Estimated by a model fitted to DFT

## diamond-cubic Ge (Fd-3m), Al on Ge's site next to interstitial Na
ML-predicted hybrid DFT (HSE06) results
binding energy of the complex (Al(Ge)^-1 + Na(i)^+1 -> (Al(Ge)–Na(i))^0, > 0 is attractive): 0.38 eV

## diamond cubic Si (Fd-3m), Se on Si's site next to interstitial Mn
surrogate hybrid DFT (HSE06) results
remark: shallow levels aren't counted
ε(+2/+1) − Ev: 0.18 eV

## 4H-SiC (P63mc), complex formed by a Mn substitutional on C and a Ge substitutional on Si
estimated hybrid DFT (HSE06) results
binding energy of the complex (Ge(Si)^0 + Mn(C)^+1 -> (Ge(Si)–Mn(C))^+1, > 0 is attractive): 0.2 eV

## zinc-blende GaSb, complex formed by a Zr substitutional on Ga and an As substitutional on Ga
ML-hybrid DFT (HSE06) results
binding energy of the complex (neutral pair from neutral constituents, > 0 is attractive): 0.22 eV

## Ga1 In1 O4 Zn1 (P2/m), complex formed by F in an interstitial position and a Si substitutional on In, ordered alloy phase
ML-estimated hybrid DFT (HSE06) results
remark: shallow levels aren't counted
ε(+1/0) − Ev: 0.77 eV

## wurtzite GaN (P63mc), interstitial Cr (Cr(i)) diffusion, singly positive
estimated DFT (r2SCAN) results
migration barrier: 1.42 eV

## monoclinic HfO2, complex formed by a Hf vacancy and a N substitutional on O
ML-predicted hybrid DFT (HSE06) results
remark: shallow levels aren't counted
ε(-2/-3) − Ev: 3.12 eV

## rutile TiO2, complex formed by a Ti vacancy and a B substitutional on Ti
surrogate hybrid DFT (HSE06) results
binding energy of the complex (B(Ti)^-1 + V(Ti)^-4 -> (B(Ti)–V(Ti))^-5, > 0 is attractive): 0.23 eV

## beta-Ga2O3 (C2/m), K on Ga's site next to a vacancy of O
estimated hybrid DFT (HSE06) results
remark: shallow levels aren't counted
ε(+2/+1) − Ev: 0.81 eV

## tetragonal ZrO2 (P42/nmc), interstitial Al (Al(i)) diffusion, singly positive
surrogate DFT (r2SCAN) results
migration barrier: 1.8 eV

## ordered Hf0.5Zr0.5O2 (Pc), complex formed by an Y substitutional on Hf and a Na substitutional on Zr, ordered alloy phase
ML-predicted hybrid DFT (HSE06) results
binding energy of the complex (Na(Zr)^-3 + Y(Hf)^-1 -> (Na(Zr)–Y(Hf))^-4, > 0 is attractive): -0.38 eV

## diamond-cubic C (Fd-3m), interstitial Si (Si(i)) diffusion, doubly negative
ML-predicted hybrid DFT (HSE06) results
migration barrier: 4.59 eV

## tetragonal rutile SnO2, complex formed by Ni in an interstitial position and a Ta substitutional on Sn
estimated hybrid DFT (HSE06) results
binding energy of the complex (neutral pair from neutral constituents, > 0 is attractive): 0.17 eV

## zinc-blende GaP (F-43m), W–vacancy pair moving on the Ga sublattice, net charge 0
ML-estimated DFT (r2SCAN) results
migration barrier: 2.48 eV

## zinc-blende GaAs (F-43m), complex formed by Li in an interstitial position and a Nb substitutional on Ga
estimated hybrid DFT (HSE06) results
binding energy of the complex (Nb(Ga)^+2 + Li(i)^+1 -> (Nb(Ga)–Li(i))^+3, > 0 is attractive): -0.55 eV

## rhombohedral LaAlO3 (R-3c), interstitial In (In(i)) diffusion, triply positive
ML-predicted DFT (r2SCAN) results
migration barrier: 1.5 eV